Estimates, from a fitted model

Each compound, then its ML-estimated band gap [electron volts]
Ag$_{2}$In$_{2}$SiO$_{6}$ | 2.80
AgTe$_{2}$Ga$_{0.02}$Al$_{0.98}$ | 2.19
YbBr$_{0.9}$Cl$_{0.1}$O | 3.32
Lu$_{0.94}$Eu$_{0.06}$PO$_{4}$ | 8.53
Mg$_{1.0165}$Zn$_{0.0535}$Ga$_{1.94}$O$_{4}$ | 5.39
ordered TlAl$_{0.5}$In$_{0.5}$Te$_{2}$ | 1.05
Rb2Sn0.3As2Ge0.7 | 1.24
H$_{2}$NaInI$_{6}$ | 2.15
SAs$_{2}$O$_{2}$ | 3.23
CuGa4.5Al0.5S8 | 2.71
Rb$_{2}$CdGe$_{3}$Se$_{8}$ | 2.24
CuIn$_{0.5}$Al$_{0.5}$Se$_{2}$ | 1.65
Sm0.2La0.8ZnAsO (P4/nmm) | 1.45
Ba$_{3}$Ta$_{6}$Si$_{4}$S$_{26}$ | 2.09
V0.9Ti0.1S2 | 0.48
Sc$_{0.8}$Y$_{0.2}$AgIn$_{2}$Se$_{6}$ | 1.25